Machine-learning estimates for materials that may not exist

compound & space group & system & functional & remark & result \\
\hline
rhombohedral ordered In0.5Al0.5Te0.5Se0.5 & R3m, No. 160 & antisite In on the Te sublattice (In_Te), growth conditions giving the lowest defect formation energy & ML-r2SCAN with HSE06 band edges & further charges may be stable & formation energy for E_F in the middle of the band gap 1.29 eV \\
crystalline Mo3Mg on an amorphous HfO2 substrate & - & - & ML-r²SCAN & a learned potential made the glass & work of adhesion W_ad for rigid separation 2.50 J/m² \\
tetragonal Ba3TiS5(001) deposited on tetragonal CuInSe2(110) & - & - & ML-r2SCAN+rVV10 with HSE06 band edges & - & valence band offset E_v(Ba3TiS5) − E_v(CuInSe2) -0.29 eV \\
GaN/amorphous LaO0.91N0.39 interface & - & - & ML-r2SCAN with hybrid band edges & a learned potential made the glass; this method failed a lab check & CBO (barrier for electrons) 0.48 eV \\
BaCaBr4 & P2/c & - & ML-r²SCAN & - & hole mass 2.83 m0 \\
monoclinic ordered CuAlTe1.5S0.5 & C2, No. 5 & - & ML-r2SCAN+rVV10 & - & average lattice thermal conductivity κ_L at 300 K without isotope scattering (Boltzmann transport equation, r2SCAN) 7.3 W m-1 K-1 \\
glassy B17Co46Fe31Nb6 & - & - & ML-r²SCAN & a learned potential made the glass; the modulus is about 15% above a fully relaxed glass's & E 174 GPa \\
cubic SrFe3P12Ru & Im-3, No. 204 & - & ML-r²SCAN & without LO-TO splitting & highest-frequency Γ mode without LO–TO splitting 460 cm^-1 \\
monoclinic Sc3Te2S2 & C2/m, No. 12 & - & ML-r2SCAN+rVV10 & - & predicted band gap E_g 0.00 eV \\
Ca on an InGaAs2(110) substrate & - & - & ML-r²SCAN & - & interfacial energy -3.39 J/m² \\
Si0.47Al0.27B0.26OxNy glass (N/(N+O) = 0.5) & - & - & ML-r2SCAN+rVV10 & a learned potential made the glass & E 148 GPa \\
Ba2MgSi2O7 & C2/c & K on Ba's site & ML-HSE06 & further charges may be stable & acceptor ionization energy (0/−1) 0.69 eV \\
interface of β-(AlxGa1−x)2O3 (x = 0.375) with β-Al1.25In0.5Ga0.25O3, strained to β-AlIn0.25Ga0.75O3 (001) & - & - & an ML model of a dielectric-dependent hybrid + spin-orbit coupling & this method failed a lab check & valence band offset E_v(β-Al0.75Ga1.25O3) − E_v(β-Al1.25In0.5Ga0.25O3) 0.01 eV \\
Si0.4Ti0.39Hf0.21O2 glass & - & - & ML-r²SCAN & a learned potential made the glass & dielectric constant κ (static) 11.6 \\
GaN/amorphous Ti0.6Ta0.4O1.89N0.21 interface & - & - & ML-r2SCAN with hybrid band edges & a learned potential made the glass; this method failed a lab check & CBO (barrier for electrons) 0.64 eV \\
LaInO3 & Pnma & (121) surface & ML-r²SCAN & - & S adsorption energy (r2SCAN) -0.14 eV \\